# Approximate values from a learned model for known or invented materials (not first-principles results)

formula	space group	functional	effective mass of a hole (m*$_h$) [m_e]
Rb$_2$Cr$_2$PuS$_6$	C2/m	ML-r2SCAN meta-GGA	5